At the ML-r2SCAN level, Mg5InNi4AgRh (I-4) shows a L* of 78.3.
At the ML-r2SCAN level, the sodium cadmium sulfide Na2CdS2 (Ibam) (at T = 300 K) shows a median v_g (heat carriers) of 1.93 km/s.
According to ML-r2SCAN, FeRh2Al3 (P4/mmm) has a L* of 75.4.
At the ML-HSE06+SOC level, the InP1−xSbx (x = 0.3125)–In0.625Al0.375As0.75P0.25 heterointerface, (001) orientation, at the in-plane lattice constant of GaSb shows a predicted band gap of InP0.6875Sb0.3125 of 0.488 eV.